All results below come from a machine-learned surrogate that estimates what the named method would give; none is a calculation or measurement. Some random noise has been added.

For the work of separation (relaxed, with the impurity staying on whichever surface gives the lower energy) of the Sn(100)-on-ZrN(001) (rock salt structure) interface carrying 5.7 atoms/nm² of boron (remark: this method has passed no lab check, and failed one on pairs that react), estimated r2SCAN+rVV10 yields 1.5 J m⁻².
With exchange and correlation described by estimated r2SCAN+rVV10, the relaxed film-substrate work of separation for Co(0001) deposited over aluminum at 1/4 monolayer coverage on YOF(0001) (rhombohedral oxyfluoride structure) (remark: this method failed a lab check: a work of adhesion's change between two substrates) is 0.8 J m⁻².
We consider Be(0001) on YB₂(101̄1) (aluminium diboride structure) with 13.9 atoms of sulfur per square nanometre trapped beneath the film (remark: not checked against measurements), for which the estimated r2SCAN relaxed separation work is 2.3 J m⁻².
The estimated r2SCAN+rVV10 prediction for the interfacial work of separation of MoN(101̄0) (δ-MoN structure) coated with Ta(110), with 6.2e14 carbon atoms per square centimetre at the boundary (remark: this method has passed no lab check, and failed one on pairs that react) is about 2.6 J m⁻².
The estimated r2SCAN+rVV10 number for the relaxed separation work (lower of the values for leaving the impurity on the film or on the substrate) of YF₃(010) (β-YF3 structure) covered first with oxygen at 4.8 atoms per nm² and then with La(001) (remark: this method failed a lab check: a work of adhesion's change between two substrates) is 1.02 J m⁻².
The short answer is that the estimated r2SCAN work of separation for PtCoO₂(011̄2) (delafossite structure) covered first with boron at 8.7 atoms per nm² and then with Rh(111) (remark: not checked against measurements) is 3.1 J m⁻².
If you need the relaxed work of separation for an overlayer of Au(111) on Mo-terminated Mo₃Si(001) (A15 structure) with 5.6 chlorine atoms per square nanometre at the buried interface (remark: not checked against measurements), estimated r2SCAN gives 0.3 J m⁻².
Within estimated r2SCAN+rVV10, the work of separation (relaxed, with the impurity staying on whichever surface gives the lower energy) for Al(001) bonded to Mo₂C(110) (ζ-Fe2N structure) with silicon at a coverage of 0.88 ML in between (remark: this method has passed no lab check, and failed one on pairs that react) comes to about 1.84 J m⁻².
Modelling the Ni(111)/Ga₂O₃(0001) (corundum structure) interface with 9.3 atoms/nm² of fluorine (remark: not checked against measurements) with estimated r2SCAN, one finds that the relaxed separation work is 0.5 J m⁻².
Checked the estimated r2SCAN relaxed adhesion energy (work per area to split the interface, minimized over which surface keeps the impurity) for the interface between Al₃Sc(111) and ZrC(001) (rock salt structure) containing a sheet density of 6.8e14 hydrogen atoms per cm² (remark: not checked against measurements) and got about 1.4 J m⁻².
